Formula	Method	Remark	Hole barrier from the first layer into the second [eV]
Si0.6875Ge0.1875Sn0.125/Si heterojunction, (001) orientation, at the in-plane lattice constant of Si0.5Ge0.5	ML-HSE06 with spin–orbit coupling	this method failed a lab check	0.39